ML-DFT (r2SCAN) gives the (001) AgB$_{4}$Li$_{4}$O$_{9}$ surface [No. 47] (from the bulk band edges) a valence band maximum below the vacuum level of 5.90 eV.
ML-r²SCAN+rVV10 with HSE06 band edges predicts that single-layer α-In$_{2}$Se$_{3}$ (tetrahedral In down) contacted by Au (110) (remark: this method failed a lab check) has an n-SBH of 0.31 eV.
ML-hybrid DFT (HSE06) predicts that Gd$_{2}$I$_{2}$KO$_{4}$Y [No. 123] has an electronic dielectric constant of 3.81.
ML-r²SCAN+rVV10 gives AsGaSZn [No. 160] (remark: without LO-TO splitting) a maximum zone-center phonon frequency (no LO-TO splitting) of 327 cm⁻¹.
ML-HSE06 with spin–orbit coupling gives the In$_{x}$Ga$_{1-x}$P (x = 0.25)/AlAs$_{1-x}$P$_{x}$ (x = 0.5625) heterojunction on a (001) In$_{0.0625}$Ga$_{0.9375}$P substrate (remark: this method failed a lab check) a conduction band offset ΔE$_{c}$ (positive if lower in In$_{0.25}$Ga$_{0.75}$P) of -0.50 eV.
ML-DFT (r2SCAN) predicts that the 4H-SiC (000-1)–RuO$_{2}$ interface has an interface energy of -3.48 J/m^2.
ML-r²SCAN+rVV10 predicts that the (110) Ca$_{6}$F$_{3}$I$_{4}$Li$_{2}$N$_{3}$ surface [No. 14] has a surface energy σ of 0.50 J/m^2.
ML-r²SCAN with HSE06 band edges predicts that TiSi2 on O-terminated diamond(110) (remark: this method failed a lab check) has an n-SBH of 3.16 eV.
ML-r²SCAN+rVV10 predicts that Br$_{2}$NbS [No. 71] has a heat of formation of -1.09 eV atom⁻¹.
ML-HSE06 with spin–orbit coupling gives the Si$_{0.0625}$Ge$_{0.84375}$Sn$_{0.09375}$/Si$_{1-x}$Ge$_{x}$ (x = 0.875) heterojunction on a (001) Si$_{0.25}$Ge$_{0.75}$ substrate (remark: this method failed a lab check) a valence band offset ΔE$_{v}$ (positive if lower in Si$_{0.125}$Ge$_{0.875}$) of 0.28 eV.
ML-DFT (r2SCAN) gives ScSn2 on GaP(001) an interface energy of 0.12 J/m^2.
ML-HSE06 with spin–orbit coupling predicts that Al0.9375Ga0.0625As/Hg0.3125Mg0.6875S on GaAs(001) (remark: this method failed a lab check) has a valence band offset ΔE$_{v}$ (positive if lower in Hg$_{0.3125}$Mg$_{0.6875}$S) of 1.25 eV.
ML-DFT (r2SCAN) predicts that CaO$_{8}$PbW$_{2}$ [No. 82] has an effective mass (holes) of 1.96 m₀.
ML-DFT (r2SCAN) gives InMgSrZn$_{2}$ [No. 44] a heat of formation of -0.29 eV atom⁻¹.
ML-r²SCAN+rVV10 with HSE06 band edges gives the B$_{2}$O$_{3}$ (01−11) (trigonal boria type)/Pt$_{3}$Sn (111) interface an n-SBH of 3.78 eV.
ML-hybrid DFT (HSE06) gives Mg$_{0.39}$Si$_{0.27}$Y$_{0.25}$Ti$_{0.09}$O$_{0.89}$N$_{0.4}$ glass (remark: a learned potential made the glass) an estimated electronic band gap taking tail states into account of 3.66 eV.